Estimated by a model fitted to DFT

compound; functional; remark; result
CaS(100)/BaZnOS(010); estimated r²SCAN+rVV10; -; work of separation per unit area 0.51 J m⁻²
TiC(100)/V₅Si₃(100); estimated r²SCAN+rVV10; -; work of separation per unit area 3.51 J m⁻²
Pm-3m LuMg(100) on Fm-3m LiCl(100); estimated r²SCAN+rVV10; this method failed a lab check: work of separation; work of separation per unit area 0.87 J m⁻²
TaB₂(0001)/YAg(100); estimated r²SCAN+rVV10; -; work of separation per unit area 4.3 J m⁻²
Sr(0001)/Ru₇B₃(0001); estimated r²SCAN+rVV10; -; work of separation per unit area 2.81 J m⁻²
CoAl(110)/TiC(100); estimated r²SCAN+rVV10; -; work of separation per unit area 2.87 J m⁻²
Pt₃Te₄(0001)/Dy(101̄0); estimated r²SCAN+rVV10; -; work of separation per unit area 2.15 J m⁻²
Ga(100)/Ti₅Si₃(0001); estimated r²SCAN+rVV10; -; work of separation per unit area 3.19 J m⁻²
Co₂FeAl(111)/cubic HfO₂(110); estimated r²SCAN+rVV10; this method failed a lab check: work of separation; work of separation per unit area 2.12 J m⁻²
Ag(001) bonded to SrMoO₄(001); estimated r²SCAN+rVV10; this method failed a lab check: a work of adhesion's change between two substrates; interface separation energy 0.55 J m⁻²
MgAu(110)/SiS₂(110); estimated r²SCAN+rVV10; this method failed a lab check: work of separation; work of separation per unit area 0.28 J m⁻²
cubic LaAlO₃(110)/cubic ZnS(110); estimated r²SCAN+rVV10; -; work of separation per unit area 1.37 J m⁻²
CuSbS₂(001)/c-BN(100); estimated r²SCAN+rVV10; -; work of separation per unit area 1.11 J m⁻²
Fd-3m Fe3O4(111) on Fm-3m Ca(111); estimated r²SCAN+rVV10; -; work of separation per unit area 2.91 J m⁻²
NbC(100)/InGaP₂(001) [zincblende (100)]; estimated r²SCAN+rVV10; this method failed a lab check: work of separation; work of separation per unit area 0.88 J m⁻²
R-3m Bi3Se4(0001) on Pmn21 Cu2CdSiS4(010); estimated r²SCAN+rVV10; this method failed a lab check: work of separation; work of separation per unit area 0.27 J m⁻²